Q: What does ML-r2SCAN give for a dilute Cu solute in Zr (space group P6/mmm)?
A: The solution enthalpy referenced to the pure solute element is 0.56 eV.

Q: What does ML-r2SCAN+rVV10 with HSE06 band edges give for CuPd(110) on LiGaO2(100) (β-NaFeO2 structure)?
A: The n-type SBH is 2.16 eV.

Q: What does ML-DD-RSH-CAM give for Sb on the Se site (Sb_{Se}) in tetragonal Cu2BiLaO2Se2 (space group P4mm, no. 99) (remark: further charges may be stable)?
A: The E(0/-1) - E_VBM is 0.56 eV.

Q: What does ML-r2SCAN+rVV10 give for a (230)-oriented surface of orthorhombic Al2SrGeP4 (space group Pmn2_1, no. 31)?
A: The surface formation energy is 0.79 J/m^2.

Q: What does ML-r2SCAN with HSE06's shift give for amorphous Si89B11 oxynitride with 51% N (remark: a learned potential made the glass; this method failed a lab check)?
A: The predicted optical band gap (Tauc) is 5.03 eV.

Task: estimate the ML model of a learned potential result for melt-quenched amorphous SiTaOx (Si:Ta = 97:3).
Answer: ρ_mass 2.34 g/cm^3

Q: What does ML-HSE06+D3 give for ZnBr2 (space group P63mc)?
A: The predicted VBM–CBM gap is 4.42 eV.

Task: estimate the ML-r2SCAN+rVV10 result for the Co(0001)/Sn-terminated Zr2SnC(0001) (211 MAX structure) interface (remark: this method failed a lab check).
Answer: work of separation 3.08 J/m^2

Task: estimate the ML-r2SCAN+rVV10 result for a (112)-oriented surface of tetragonal Ba2La4O (space group I4/mmm, no. 139).
Answer: work function Φ 2.73 eV

Task: estimate the ML-r2SCAN result for melt-quenched amorphous As–Sb–Te–Se (27 at.% As, 2 at.% Sb, 60 at.% Te and 11 at.% Se) (remark: a learned potential made the glass).
Answer: static dielectric constant 27.2

Q: What does ML-r2SCAN+rVV10 give for LaN(100) with a Sb2AsS2(20-1) overlayer (remark: this method failed a lab check)?
A: The work of separation is 0.78 J/m^2.

Task: estimate the ML-r2SCAN result for tetragonal AgNiTi (space group I4mm, no. 107).
Answer: ω_p 3.73 eV

Q: What does ML-r2SCAN+rVV10 with HSE06 band edges give for the TiAl(101)/B2O3(01−11) (trigonal boria structure) interface?
A: The n-type SBH is 3.05 eV.

Task: estimate the ML-HSE06 result for triclinic ZnPm2Rb2O5 (space group P-1, no. 2).
Answer: ε_∞ 3.35

Q: What does ML-r2SCAN give for a (211)-oriented surface of cubic Be2HgNi (space group Fm-3m, no. 225)?
A: The ΔE_C* (r2SCAN) is 2.69 eV.

Q: What does ML-r2SCAN+rVV10 give for orthorhombic CuCeNaTe3 (space group Cmcm, no. 63)?
A: The conduction-band effective mass is 26.8 mₑ.

Q: What does ML-r2SCAN give for trigonal Pt2CoMnSi2 (space group P-3m1, no. 164)?
A: The K_0 is 186 GPa.

Q: What does ML-r2SCAN give for Ru on an AlGaN2(000-1) substrate?
A: The interfacial energy γ is 2.57 J/m^2.

Q: What does an ML model of a learned potential give for amorphous Se78Al22 oxide?
A: The ρ_mass is 3.47 g/cm^3.

Task: estimate the ML-r2SCAN with HSE06's shift result for melt-quenched amorphous silicon hafnium oxide (Hf/(Si+Hf) = 0.22) (remark: a learned potential made the glass; this method failed a lab check).
Answer: predicted optical band gap (Tauc) 6.39 eV

Q: What does ML-r2SCAN+U give for a (11-1)-oriented surface of monoclinic CrMo3O8H (space group C2, no. 5)?
A: The ionization energy is 5.25 eV.

Task: estimate the ML-r2SCAN result for tetragonal Ti5SbAsS (space group I-42m, no. 121).
Answer: ω_p 2.27 eV

Task: estimate the ML-r2SCAN+rVV10 result for hexagonal Ru2Cs4OCl10 (space group P6_3, no. 173).
Answer: effective mass (holes) 13.4 mₑ

Q: What does ML-RPBE give for a (001)-oriented surface of orthorhombic ScPAu2 (space group Pmmn, no. 59)?
A: The DFT (RPBE) adsorption energy for H* is 0.12 eV.

Q: What does ML-r2SCAN+rVV10 give for I41/amd Mo2N(001) on P213 RuSi(110) (remark: this method failed a lab check)?
A: The work of separation is 3.47 J/m^2.

Task: estimate the ML-r2SCAN result for the (10-10) surface of Pr3Al3Fe6Co2Ag3 (space group P63mc).
Answer: surface formation energy 1.40 J/m^2

Task: estimate the ML-r2SCAN result for Ba3HfTiPbO9 (space group I4/mmm) (remark: without LO-TO splitting).
Answer: highest optical phonon frequency at Γ 751 1/cm

Task: estimate the ML-r2SCAN+rVV10 result for trigonal Mn2GeBr6 (space group P-31m, no. 162).
Answer: effective mass (holes) 2.03 mₑ

Q: What does ML-r2SCAN with HSE06's shift give for amorphous Nb55Ni45 oxynitride with 28% N (remark: a learned potential made the glass; this method failed a lab check)?
A: The predicted optical band gap (Tauc) is 3.14 eV.

Q: What does ML-r2SCAN give for YPb2 on a Si(001) substrate?
A: The interfacial energy γ is 0.46 J/m^2.

Q: What does ML-r2SCAN with hybrid band edges give for Zn0.7Zr0.3O0.79N0.34/GaSb (remark: a learned potential made the glass; this method failed a lab check)?
A: The CBO (barrier for electrons) is 0.61 eV.

Task: estimate the ML-r2SCAN+rVV10 result for a (114)-oriented surface of tetragonal Bi3La4Te (space group I4/mmm, no. 139).
Answer: surface formation energy 0.67 J/m^2